glassy Si$_{0.58}$Y$_{0.33}$Al$_{0.09}$O$_{1.15}$N$_{0.43}$ by an ML model of a learned potential -> density 3.60 g/cm^3
amorphous Al44Si31Y25 oxide by an ML model of a learned potential -> density 3.32 g/cm^3
glassy S$_{74}$Sb$_{17}$Ga$_9$ by an ML model of a learned potential -> density 3.23 g/cm^3
glassy Se$_{31}$As$_{23}$Te$_{21}$Sb$_{14}$Si$_{11}$ by an ML model of a learned potential -> density 4.57 g/cm^3
amorphous Al50Si50 oxide by an ML model of a learned potential -> density 2.48 g/cm^3
glassy Ta$_2$O$_5$-SiO$_2$-Y$_2$O$_3$ (molar ratio 34.1:51.9:14.1) by an ML model of a learned potential -> density 5.21 g/cm^3
glassy S$_{48}$Sb$_{29}$Ga$_{15}$Ge$_8$ by an ML model of a learned potential -> density 4.26 g/cm^3
glassy Al$_2$O$_3$-SrO (molar ratio 83.5:16.5) by an ML model of a learned potential -> density 3.10 g/cm^3
glassy Al$_{0.65}$Si$_{0.35}$O$_{0.94}$N$_{0.49}$ by an ML model of a learned potential -> density 2.87 g/cm^3
glassy GeO$_2$-Al$_2$O$_3$ (molar ratio 71:29) by an ML model of a learned potential -> density 3.29 g/cm^3
amorphous Ge39Sb8Se53 by an ML model of a learned potential -> density 4.71 g/cm^3
glassy Sb$_{47}$Se$_{21}$Ta$_{20}$Te$_{12}$ by an ML model of a learned potential -> density 5.81 g/cm^3
glassy SiO$_2$-La$_2$O$_3$-MgO-SrO (molar ratio 42.6:18.3:35.5:3.6) by an ML model of a learned potential -> density 4.18 g/cm^3
glassy SiO$_2$-CaO (molar ratio 52:48) by an ML model of a learned potential -> density 2.94 g/cm^3
glassy Se$_{34}$Te$_{28}$Sb$_{25}$As$_{13}$ by an ML model of a learned potential -> density 5.31 g/cm^3
glassy Te$_{69}$S$_{16}$Sb$_{15}$ by an ML model of a learned potential -> density 5.54 g/cm^3
amorphous Si70Ti18Y12 oxynitride with 31% N by an ML model of a learned potential -> density 3.12 g/cm^3
glassy Si$_{0.83}$Ta$_{0.17}$O$_{1.49}$N$_{0.4}$ by an ML model of a learned potential -> density 3.35 g/cm^3
amorphous As84Sc16 oxide by an ML model of a learned potential -> density 3.54 g/cm^3
glassy SrO-Ta$_2$O$_5$-La$_2$O$_3$-SiO$_2$ (molar ratio 42.2:18.4:17.7:21.8) by an ML model of a learned potential -> density 5.65 g/cm^3
glassy Si$_{0.43}$Mg$_{0.3}$Y$_{0.27}$O$_{1.18}$N$_{0.26}$ by an ML model of a learned potential -> density 3.56 g/cm^3
glassy Si$_{0.7}$Sc$_{0.15}$Ta$_{0.15}$O$_{1.17}$N$_{0.55}$ by an ML model of a learned potential -> density 3.65 g/cm^3
glassy Si$_{0.7}$Ta$_{0.3}$O$_{1.56}$N$_{0.39}$ by an ML model of a learned potential -> density 3.97 g/cm^3
glassy Si$_{0.68}$Al$_{0.18}$Ta$_{0.14}$O$_{1.03}$N$_{0.63}$ by an ML model of a learned potential -> density 3.59 g/cm^3